Throughout this document, values are a machine-learned model's estimates of what the named functional would produce, not calculations or measurements. Some random noise has been added.

The ML-estimated HSE06 number for the pairing energy (isolated neutral defects minus neutral pair, positive if bound) of the nearest-neighbour configuration of Si at a site normally held by Se and the Ti interstitial in bulk 2H-WSe2 is 2.07 eV.
The value we adopt for the ML-estimated HSE06 pair binding energy of a complex of the Nb interstitial and an interstitial Zr atom at nearest-neighbour separation in bulk 2H-WS2 (remark: all defects neutral) is about 0.49 eV.
Estimated defect-pair binding energy (all species neutral, positive for attraction) for one vanadium atom adsorbed on the sheet paired with a single C atom replacing Te at nearest-neighbour distance in monolayer MoTe2 (ML-estimated HSE06): 0.00 eV.
ML-estimated HSE06 | a defect pair in GaSb with O occupying one Sb site next to Si on the Ga sublattice | neutral complex binding energy | about 1.01 eV
With exchange and correlation described by ML-estimated HSE06, the binding energy (neutral pair relative to its separate neutral parts, positive if bound) for bixbyite Sc2O3 in which a single O vacancy has captured an interstitial B atom is about 1.39 eV.
We consider H at a site normally held by Te in the first coordination shell of Mn at a site normally held by Cd in zinc-blende CdTe, for which the ML-estimated HSE06 pair binding energy (neutral charge states, negative if unbound) is about 1.2 eV.
As for a pair of adjacent defects in ZrSiO4 (I41/amd) comprising the Cd_Zr substitutional defect and an interstitial Sc atom, the neutral complex binding energy with ML-estimated HSE06 comes out at 7.5 eV.
Property: binding energy; system: the N vacancy and the Cr_i defect on neighbouring sites in Si3N4 (remark: all defects neutral); ML-estimated HSE06 value: 3.83 eV.
